Surrogate-model predictions for possibly hypothetical materials:

Q: What does ML-DFT-r2SCAN give for As and Si on each other's sites in Si2BAs (I-42d) (charge: 0)?
A: The swap energy ΔE_swap for two nearby atoms is 1.0 eV.

Task: estimate the ML-DFT-r2SCAN result for the gallium–germanium anti-site defect pair in Ca3Ga2Ge2 (Immm) (charge: 0).
Answer: swap energy ΔE_swap for two nearby atoms 0.5 eV

Q: What does ML-DFT-r2SCAN give for the zinc–hafnium anti-site defect pair in CHf3Zn3 (Fd-3m) (charge: 0)?
A: The swap energy ΔE_swap for two nearby atoms is 3.3 eV.

Task: estimate the ML-DFT-r2SCAN result for the sulfur–vanadium anti-site defect pair in SV (P-6m2) (charge: 0).
Answer: swap energy ΔE_swap for two nearby atoms 7.3 eV

Task: estimate the ML-r2SCAN+rVV10 result for Sn and Mn on each other's sites in MnSn3S6 (P21/m) (charge: 0).
Answer: swap energy ΔE_swap for two nearby atoms 0.5 eV

Task: estimate the ML-DFT-r2SCAN result for the sodium–tellurium anti-site defect pair in MgNaScSe2Te (R3m) (charge: 0).
Answer: swap energy ΔE_swap for two nearby atoms 3.6 eV

Q: What does ML-DFT-r2SCAN give for the phosphorus–lithium anti-site defect pair in BeLiO4P (R3) (charge: 0)?
A: The swap energy ΔE_swap for two nearby atoms is 6.4 eV.

Q: What does ML-DFT-r2SCAN give for V and Cu on each other's sites in Cu7V (Fm-3m) (charge: 0)?
A: The swap energy ΔE_swap for two nearby atoms is 0.5 eV.

Task: estimate the ML-DFT-r2SCAN result for the cobalt–silicon anti-site defect pair in Co5Si (P-3m1) (charge: 0).
Answer: swap energy ΔE_swap for two nearby atoms 0.0 eV

Q: What does ML-DFT-r2SCAN give for Mo and Hf on each other's sites in HfMo15 (Cmmm) (charge: 0)?
A: The swap energy ΔE_swap for two nearby atoms is 0.0 eV.

Q: What does ML-r2SCAN+rVV10 give for the copper–germanium anti-site defect pair in Cu2GeSe3 (Imm2) (charge: 0)?
A: The swap energy ΔE_swap for two nearby atoms is 1.2 eV.

Q: What does ML-r2SCAN+rVV10 give for the cadmium–zinc anti-site defect pair in Cd3Te4Zn (P-43m) (charge: 0)?
A: The swap energy ΔE_swap for two nearby atoms is -0.1 eV.